Task: estimate the ML-r2SCAN result for TaKSi₂O₇ (P4bm, #100).
Answer: high-frequency dielectric constant 2.96

Q: What does ML-r2SCAN give for a film of Ir on CdS(10-10)?
A: The specific interface energy γi is 1.64 J m-2.

Task: estimate the ML-r2SCAN result for the (0 1 0) facet of PtNaAsS₂ (Cmc2₁, #36).
Answer: ionization potential (IP) 3.54 eV

Q: What does ML-r2SCAN with HSE06 band edges give for a film of ScAl₃ on AlP(001) (remark: this method failed a lab check)?
A: The electron Schottky barrier is 0.42 eV.

Task: estimate the ML-r2SCAN+rVV10 result for In7Te10 (R32).
Answer: average LTC at 300 K excluding isotope scattering, from r2SCAN Boltzmann transport calculations 0.67 W/mK

Q: What does ML-r2SCAN give for Ga₂Ni₇La₃ (R-3m, #166)?
A: The estimated energy gap is 0.00 eV.

Task: estimate the ML-r2SCAN+U result for Ca₃Ni₂CrP₆O₂₁ (P-1, #2).
Answer: bulk modulus B0 86 GPa

Task: estimate the ML-PBEsol result for weberite Cd₂Sb₂O₇.
Answer: estimated energy gap 0.79 eV

Task: estimate the ML-r2SCAN+rVV10 result for a bilayer of CuTe₂Br (remark: this method failed a lab check).
Answer: W_sep 0.314 J m-2

Q: What does an ML model of the study of adsorption in HSE06+D4 (starting from r2SCAN's structures) give for the (0 1 1) facet of Nb₃ScN₄ (Cmmm, #65)?
A: The HSE06+D4 adsorption energy of nitrogen is -0.15 eV.

Task: estimate the ML-r2SCAN result for Zn₆K₂O₇ (P4₂/mnm, #136).
Answer: E_f -1.58 eV atom⁻¹

Q: What does ML-HSE06 give for ScGe₃N₅ (P3m1, #156)?
A: The estimated energy gap is 2.32 eV.

Q: What does ML-HSE06 + spin-orbit coupling give for the junction between Ge and Hg₀.₄₃₇₅Zn₀.₄₃₇₅Cd₀.₁₂₅S, strained to Si₀.₇₅Ge₀.₂₅ (001) (remark: this method failed a lab check)?
A: The valence band offset (Ge relative to Hg₀.₄₃₇₅Zn₀.₄₃₇₅Cd₀.₁₂₅S) is 1.52 eV.

Q: What does an ML model of the study of adsorption in HSE06 (starting from r2SCAN+rVV10's structures) give for the (10-11) facet of Y₂Ga₆SiIr₆ (P3₁, #144)?
A: The Ead of C using HSE06 is 2.49 eV.

Q: What does ML-r2SCAN+rVV10 give for AgSrTe₂ (I4/mmm, #139)?
A: The bulk modulus B0 is 42.0 GPa.

Q: What does ML-r2SCAN give for Sn₂In₅Pt₂Gd (I4/mmm, #139)?
A: The E_f is -0.49 eV atom⁻¹.

Q: What does ML-r2SCAN+rVV10 give for the (0001) facet of NaCs₂ (P6₃/mmc, #194)?
A: The E_surf is 0.11 J m-2.

Task: estimate the ML-r2SCAN+rVV10 with HSE06 band edges result for a rhombohedral CuAlO₂(01-12)/cubic Li₂S(110) heterostructure, coincidence cell 3.
Answer: valence band offset (CuAlO₂ relative to Li₂S) 0.39 eV

Task: estimate the ML-r2SCAN+rVV10 result for the (02-1) surface of Ba8BeSn7O16 (P1).
Answer: ionization potential (IP) 3.45 eV

Q: What does ML-r2SCAN+rVV10 give for MnK₃S₃ (P2₁3, #198) (300 K)?
A: The monoisotopic lattice thermal conductivity is 0.75 W/mK.

Task: estimate the ML-RPBE result for the (4 0 -1) facet of Sc₂Si₃Ge₃O₁₅ (C2/m, #12).
Answer: RPBE adsorption energy of O 3.00 eV

Q: What does ML-r2SCAN+rVV10 give for Cr(110) on Zr-ended CaZrO3(010) (orthorhombic perovskite structure) (remark: this method failed a lab check)?
A: The ideal work of separation is 1.92 J m-2.

Task: estimate the ML-r2SCAN+rVV10 result for a-Ti–Si–Ta–O (16.8 at.% Ti, 13.8 at.% Si, 2.3 at.% Ta and 67.1 at.% O) (remark: a learned potential made the glass).
Answer: energy of formation ΔEf -3.11 eV atom⁻¹

Q: What does ML-r2SCAN and HSE06 give for Ni₂Pr₂O₃Se₂ (I4/mmm, #139)?
A: The high-frequency dielectric constant is 6.56.

Q: What does ML-r2SCAN give for Mo₂Pt₅N₈ (I4/mmm, #139)?
A: The estimated energy gap is 0.00 eV.

Q: What does ML-HSE06 give for ZnMg₃Si₁₁ (P-3m1, #164)?
A: The estimated energy gap is 0.00 eV.

Task: estimate the ML-r2SCAN with HSE06's shift result for amorphous Ta67Zr19Si14 oxide (remark: a learned potential made the glass; this method failed a lab check).
Answer: estimated Tauc gap energy ET 4.81 eV

Q: What does ML-r2SCAN give for amorphous Ga27As11Se49S13 (remark: a learned potential made the glass)?
A: The total dielectric constant (electronic + ionic) is 11.4.

Task: estimate the ML-r2SCAN result for Sc2Zn3Ge (Fmmm).
Answer: bulk modulus B0 91 GPa

Q: What does ML-r2SCAN+rVV10 give for the V-terminated SrVO₃(001)–Nb(110) interface (remark: this method failed a lab check)?
A: The ideal work of separation is 3.62 J m-2.

Task: estimate the ML-r2SCAN+rVV10 result for hexagonal Ta₅N₆(0001) on tetragonal ScPO₄(100) (remark: this method failed a lab check).
Answer: ideal work of separation 1.35 J m-2

Q: What does ML-r2SCAN give for Na2CaHfO4 (P2/m)?
A: The valence-band hole effective mass is 2.35 m₀.